Formula & Symmetry & Theory & Remark & Result \\
\hline
Al (111) deposited on MoB2 (10−14) & - & ML-r2SCAN+rVV10 & this method failed a lab check & work of separation 2.76 J/m2 \\
F-doped Ir at 600 K & - & ML-r2SCAN & - & grain boundary segregation free energy -1.54 eV \\
PtS2 monolayer/NiTe2 interface & - & ML-r2SCAN+rVV10 & - & unrelaxed work of separation W_sep 0.30 J/m2 \\
ZrCu6Al6 & No. 71 & ML-r2SCAN & - & ΔHf -0.35 eV per atom \\